Rough figures, taken from calculations and perturbed at random

zinc-blende InP, silicon substituting for indium beside a sulfur atom occupying a phosphorus site
functional: approximate HSE06
binding energy (positive if they attract) (Fermi level at the valence band's top): -0.69 eV

germanium, Sb_Ge substitution next to substitutional Sn on the Ge sublattice
functional: approximate HSE06
charge-neutral pair binding energy: -0.34 eV

SiC (P63mc), Au_int with charge +1, 4H
functional: approximate r2SCAN
kinetic barrier to long-range diffusion (within the (0 0 1) plane): 1.17 eV

α-Al2O3, magnesium replacing an aluminum atom beside a germanium atom occupying an aluminum site
functional: approximate HSE06
binding energy (attraction positive) for Ge_Al(+1) + Mg_Al(-1) → Ge_Al–Mg_Al(0): 0.68 eV

wurtzite AlN (P63mc), Ca at an Al site paired with Ca at an Al site
functional: approximate HSE06
transition level above valence band (0/-1): 1.25 eV

monoclinic ZrO2 (P21/c), C on O's site next to a vacancy of O
functional: approximate HSE06
0/-1 thermodynamic level below the CBM: 0.74 eV

HfZrO4 (Pc), nearest-neighbor pair of Sr in place of one Hf atom and a N_O substitution, an ordered alloy
functional: approximate HSE06
+2/+1 thermodynamic level (from VBM): 1.57 eV

c-Si, Au on Si's site next to interstitial Na
functional: approximate HSE06
fixed-charge binding energy for Au_Si(0) + Na_i(+1) → Au_Si–Na_i(+1): 0.21 eV

rutile SnO2, vacancy on the O sublattice adjacent to one Sb atom in place of a host Sn atom
functional: approximate HSE06
pair binding energy for a Fermi level at the conduction band's bottom: 0.69 eV

β-Si3N4, single Al atom replacing Si adjacent to the C_N substitutional defect
functional: approximate HSE06
defect-pair binding energy for Al_Si(-1) + C_N(+1) → Al_Si–C_N(0): 0.45 eV

tungstenite (WS2) (P63/mmc), N substituting for S paired with a single Nb atom replacing W at nearest-neighbour distance
functional: approximate HSE06
neutral complex dissociation energy: 0.47 eV

hafnon, HfSiO4, first-neighbour pair formed by Al occupying one Si site and Al substituting for Si
functional: approximate HSE06
remark: the host may rearrange around Al_Si–Al_Si(+2); the host may rearrange around Al_Si–Al_Si(+1)
+2/+1 transition level relative to the CBM (downward): 7.04 eV

In0.5Ga0.5As, with In and Ga in alternate (001) planes (the real alloy is mostly random), Ni_i [+1], unpaired electrons: 1
functional: approximate r2SCAN
remark: The search reached its limit of time before it had tried every likely hop, so a lower path is likelier than usual
rate-limiting migration barrier (within the (0 0 1) plane): 0.35 eV

Y3Al5O12 (Ia-3d), Si atom at an interstitial site, q = +2, garnet
functional: approximate r2SCAN
remark: 1 of the search's elastic bands or relaxations gave no result, which could hide a lower path; In r2SCAN a form with the displaced host atom further from the guest, or the host further rearranged, lies up to 0.4 eV below the lowest compact form
activation energy for migration (in all three dimensions): 1.72 eV

zinc-blende ZnSe (F-43m), Li on Zn's site next to interstitial H
functional: approximate HSE06
binding energy with the Fermi level at the valence band's top: 0.73 eV

SrTiO3 (I4/mcm), migration of interstitial Ag, tetragonal, charge +2, unpaired electrons: 1
functional: approximate r2SCAN
energy barrier for diffusion (excluding formation) (in all three dimensions): 2.06 eV

hexagonal La2O3, substitutional F on the O site and a vacancy left by a missing La atom on neighbouring sites
functional: approximate HSE06
remark: F_O–v_La can rearrange into a lower defect
binding energy at E_F = the conduction band's bottom: 0.14 eV

α-quartz SiO2, nearest-neighbor pair of an oxygen interstitial and a sulfur atom occupying an oxygen site
functional: approximate HSE06
binding energy of the pair in charge state +1: 3.78 eV

anatase TiO2, V_O-H_i complex
functional: approximate HSE06
remark: the atom fills the vacancy
binding energy (positive if they attract) (Fermi level at the conduction band's bottom): 0.88 eV

Ga2O3 (C2/m), interstitial C diffusion, β-phase, charge 0
functional: approximate r2SCAN
diffusion barrier (along [0 1 0]): 1.4 eV

C (Fd-3m), substitutional O on the C sublattice next to Sn at a C site
functional: approximate HSE06
E(+2/+1) − E_VBM: 0.05 eV

zircon, ZrSiO4, Al on Si's site next to La on Zr's site
functional: approximate HSE06
CBM-referenced depth of ε(-1/-2): 5.77 eV

monoclinic HfO2, F_O substitution paired with substitutional Ti on the Hf sublattice
functional: approximate HSE06
equilibrium binding energy at mid-gap: -0.09 eV

C54 TiSi2, Ti-site Sn with an adjacent Ti vacancy
functional: approximate r2SCAN
kinetic barrier to long-range diffusion (along [1 0 1]): 3.71 eV